Estimates, from a fitted model

Columns: ML-estimated elastic constant c11 [GPa]; ML-estimated bulk modulus B [gigapascals]; ML-estimated melting point [K]; ML-estimated thermal conductivity [W/(m K)]
RhF₇ = 22 10.5 271 2.30
Ca3MgNb2O9 = 250 144 2157 2.33
Eu₀.₀₄Ce₁.₉₆O₃ = 210 114 2508 3.05
Se₀.₈O₀.₂ = 19 13.3 473 1.27
Au4C3 = 120 83 1004 13.2
Os₀.₉Co₀.₁ = 676 386 2905 63
Br9Fe2Rb3 [P63/mmc] = 24 14.9 751 0.84
Al₀.₇Eu₃.₃ = 29 17.1 972 1.04